Estimates for ideal, clean interfaces

Task: estimate the ML-estimated r²SCAN+rVV10 result for Cu (111) in contact with CdF2 (110) (fluorite type) (remark: this method failed a lab check: a work of adhesion's change between two substrates).
Answer: work of separation 1.05 J/m²

Q: What does ML-estimated r²SCAN+rVV10 give for R-3m Sb(0001) on Fm-3m CeO2(111) (remark: this method failed a lab check: work of separation)?
A: The work of separation is 0.37 J/m².

Q: What does ML-estimated r²SCAN+rVV10 give for orthorhombic Nb5B6 (010)/rock-salt TbAs (100)?
A: The work of separation is 2.55 J/m².

Task: estimate the ML-estimated r²SCAN+rVV10 result for tetragonal CuAu (101)/tetragonal Ti5Si4 (001).
Answer: work of separation 3.08 J/m²

Q: What does ML-estimated r²SCAN+rVV10 give for Pm-3m HfRu(111) on Fm-3m CoSi2(111)?
A: The work of separation is 4.23 J/m².

Q: What does ML-estimated r²SCAN+rVV10 give for Zn (0001) in contact with OsB2 (210) (ruthenium diboride type) (remark: this method has passed no lab check, and failed one on pairs that react)?
A: The work of separation is 2.1 J/m².

Q: What does ML-estimated r²SCAN+rVV10 give for orthorhombic Pd2B (101)/orthorhombic PtGe (001)?
A: The work of separation is 2.29 J/m².

Q: What does ML-estimated r²SCAN+rVV10 give for tetragonal BaCu2O2 (001)/tetragonal Ba3In2O6 (001)?
A: The work of separation is 1.68 J/m².

Q: What does ML-estimated r²SCAN+rVV10 give for monoclinic SrSiO3 (100)/rhombohedral CaCN2 (01-12)?
A: The work of separation is 0.78 J/m².

Task: estimate the ML-estimated r²SCAN+rVV10 result for C15 ZrW2 (100)/orthorhombic GeS (001) (remark: this method failed a lab check: work of separation).
Answer: work of separation 3.15 J/m²

Task: estimate the ML-estimated r²SCAN+rVV10 result for CsCl-type NdHg (111)/hexagonal BaNiO3 (10-10) (remark: this method failed a lab check: work of separation).
Answer: work of separation 3.27 J/m²

Q: What does ML-estimated r²SCAN+rVV10 give for orthorhombic CaSO4 (010)/orthorhombic RuSb2 (101)?
A: The work of separation is 0.36 J/m².

Task: estimate the ML-estimated r²SCAN+rVV10 result for fcc Co (110)/hexagonal NdGa2 (10-11).
Answer: work of separation 3.32 J/m²

Q: What does ML-estimated r²SCAN+rVV10 give for Au (001) in contact with SiC (11−20) (4H structure) (remark: this method failed its lab check)?
A: The work of separation is 2.33 J/m².

Task: estimate the ML-estimated r²SCAN+rVV10 result for cubic ScAl3 (110)/monoclinic TaSe3 (001).
Answer: work of separation 1.55 J/m²

Q: What does ML-estimated r²SCAN+rVV10 give for C2/m Ni3Sn4(001) on P63/mmc Ti(10-10)?
A: The work of separation is 3.59 J/m².

Task: estimate the ML-estimated r²SCAN+rVV10 result for Fdd2 Y3Ge5(001) on R-3m SmSI(0001) (remark: this method failed a lab check: work of separation).
Answer: work of separation 0.3 J/m²

Q: What does ML-estimated r²SCAN+rVV10 give for tetragonal YSi2 (001)/cubic ZrRu (100)?
A: The work of separation is 4.61 J/m².

Q: What does ML-estimated r²SCAN+rVV10 give for L12 NbIr3 (110)/cubic ScPt3 (100)?
A: The work of separation is 5.08 J/m².

Q: What does ML-estimated r²SCAN+rVV10 give for Tl (0001) in contact with BaO-terminated BaZrO3 (001) (cubic perovskite type) (remark: this method failed a lab check: a work of adhesion's change between two substrates)?
A: The work of separation is 0.56 J/m².

Task: estimate the ML-estimated r²SCAN+rVV10 result for C2/m Nb6C5(110) on Pm-3m CoGa(111).
Answer: work of separation 4.89 J/m²

Q: What does ML-estimated r²SCAN+rVV10 give for bcc Nb (110)/hexagonal LaBr3 (10-10) (remark: this method failed a lab check: work of separation)?
A: The work of separation is 0.66 J/m².

Task: estimate the ML-estimated r²SCAN+rVV10 result for Pm-3m LaMg(111) on P4/nmm NdOBr(001) (remark: this method failed a lab check: work of separation).
Answer: work of separation 0.53 J/m²

Task: estimate the ML-estimated r²SCAN+rVV10 result for cubic Nb3Ge (111)/hexagonal Tm (0001).
Answer: work of separation 3.24 J/m²